Provenance: each value below was estimated by a machine-learned model emulating the named method, and none was calculated or measured. Some random noise has been added.

The entry for Pt(001) on Pd-ended PdCoO2(0001) (delafossite structure) with 4.9 atoms/nm² of Cl trapped beneath the film (remark: this method has passed no lab check, and failed one on pairs that react) records the ML-predicted r2SCAN+rVV10 relaxed separation work (lower of the values for leaving the impurity on the film or on the substrate) as 1.0 J/m2.
Evaluating the work of separation for CoAl(110) on Mo-ended A15-type Mo3Si(001) with O at 0.75 monolayer coverage where the two meet (remark: not checked against measurements) with ML-predicted r2SCAN gives about 1.3 J/m².
The ML-predicted r2SCAN result for the relaxed separation work (lower of the values for leaving the impurity on the film or on the substrate) of Rh(111) on Ti-ended 312 MAX-type Ti3SiC2(0001) with 14.1 Ti atoms per square nanometre trapped beneath the film (remark: not checked against measurements) is about 3.9 J/m2.
Next is the Au(111)/RuO2(100) (rutile structure) stack with Cl at 10.3 atoms per nm² between the layers (remark: this method has passed no lab check, and failed one on pairs that react), where ML-predicted r2SCAN+rVV10 puts the work of separation (relaxed separated slabs minus the joined interface, per unit area, with the impurity on its preferred side) at 1.2 J/m2.
